Calculated results with some random noise added

formula & symmetry & case & functional & remark & result \\
\hline
InGaZnO4 & P2/m & substitutional N on the O site as a nearest neighbour of the In monovacancy, an ordered alloy & approximate HSE06 & - & thermodynamic 0/-3 level above the valence band 2.7 eV \\
corundum (Al2O3) & - & single O vacancy and F occupying one O site side by side & approximate HSE06 & - & transition level above valence band (+2/+1) 3.75 eV \\
monoclinic HfO2 & - & Al on Hf's site next to Nb on Hf's site & approximate HSE06 & - & ε(-1/-2) above the valence band maximum 5.08 eV \\
zinc-blende SiGe & F-43m & single F interstitial adjacent to P occupying one Si site, an ordered alloy & approximate HSE06 & P_Si–F_i(+2) can rearrange into a lower defect & thermodynamic charge transition level (+2/0) from the valence band 0.18 eV \\
bulk hexagonal BN & - & B on N's site next to Si on B's site & approximate HSE06 & - & transition level above valence band (+1/0) 2.28 eV \\
4H-SiC & - & Be on Si's site next to Ge on Si's site & approximate HSE06 & Be_Si–Ge_Si(+1) may not be converged; at or just beyond a band edge in HSE06 & +1/0 level, VBM-referenced -0.02 eV \\
monoclinic ZrO2 & P21/c & substitutional Si on the Zr site directly beside a single F interstitial & approximate HSE06 & Si_Zr–F_i(+1) can rearrange into a lower defect; the host may rearrange around Si_Zr–F_i(0); Si_Zr–F_i can rearrange into a lower defect; the host may rearrange around Si_Zr–F_i(+1) & transition level above valence band (+1/0) 0.66 eV \\
hexagonal La2O3 & - & complex of Si substituting for La and an extra O atom between lattice sites at nearest-neighbour separation & approximate HSE06 & - & thermodynamic charge transition level (+3/+2) from the valence band 0.95 eV \\
alpha-GaN & - & C on Ga's site next to Mn on Ga's site & approximate HSE06 & - & ε(+3/+2) − E_V 0.64 eV \\
wurtzite AlN & - & Ga replacing an Al atom paired with a V_Al vacancy & approximate HSE06 & Ga_Al–v_Al can rearrange into a lower defect & transition level for -2/-3 relative to the VBM 2.75 eV \\
anatase (TiO2) & - & nearest-neighbour pair of a vacant Ti site and the O vacancy & approximate HSE06 & the host may rearrange around v_O–v_Ti(+2); a lower state of v_O–v_Ti(+2) may be missing; the host may rearrange around v_O–v_Ti(+1) & transition level for +2/+1 relative to the VBM 1.1 eV \\
cubic Sc2O3 & Ia-3 & Si_Sc-Zr_Sc complex & approximate HSE06 & - & ε(0/-1) − E_V 5.07 eV \\